ML estimates for materials that may not exist.

CaYPd (P-62m); ML-r2SCAN; ε″ (interband, 5 eV): 5.42
V12Co3Bi6Sb3O50 (C2/m); ML-r2SCAN+U; saturation magnetisation μ_0M_s: 0.050 T
Ag3PS2 (R32, no. 155); ML-r2SCAN shifted to the HSE06 gap; optical absorption edge at 1 μm⁻¹ (direct transitions only): 2.16 eV
As2POF13 (P21/c, no. 14); ML-r2SCAN+rVV10; mass density: 3.38 g/cm3
Rb2SrCaBr6 (P21/c, no. 14); ML-r2SCAN shifted to the HSE06 gap with spin–orbit coupling; constringence: 35.4
FrAlH2 (R-3m, no. 166); ML-r2SCAN with spin–orbit coupling; r2SCAN gap with SOC: 1.08 eV
Sr(BrO3)2·H2O (C2/c, no. 15); ML-r2SCAN with spin–orbit coupling; spin-splitting coefficient αVB: 0.0000 eV Å
Sr2CaGa (P4/mmm, no. 123); ML-r2SCAN; localised surface plasmon Q factor (−ε1/ε2) for 633 nm light: 1.42
Cs5BaPu2OF14 (I4/mmm, no. 139); ML-r2SCAN shifted to the HSE06 gap; predicted optical absorption onset relative to Eg: 1.482 eV
Cs3LiTa4N8 (I-42d, no. 122), neutral N monovacancy (VN); ML-r2SCAN; change in net magnetic moment per vacancy: 0.961 Bohr magnetons
Rb2As2Se3 (C2/m); ML-r2SCAN+rVV10; mass density: 4.07 g/cm3
TaAs2S6 (P1, no. 1); ML-r2SCAN+rVV10; rate of change of the band gap with pressure: -77 meV/GPa